Within ML-r2SCAN, AgBaRhSc3 (P-3m1) is found to have an average linear thermal expansion coefficient at room temperature of 12.9 ppm/K.

Within ML-r2SCAN, quasi-harmonic to first order, Hf2N10Ni2Sc3Y3 (Cmc2_1) is found to have a mean linear thermal expansion coefficient at room temperature from r2SCAN of 8.3 ppm/K.

La2NiOs3 (R-3m) was studied in ML-r2SCAN, quasi-harmonic to first order, where its mean linear thermal expansion coefficient at room temperature from r2SCAN equals 8.5 ppm/K.

Within ML-r2SCAN, O4SrW (P2/c) is found to have an average linear thermal expansion coefficient at room temperature of 11.7 ppm/K.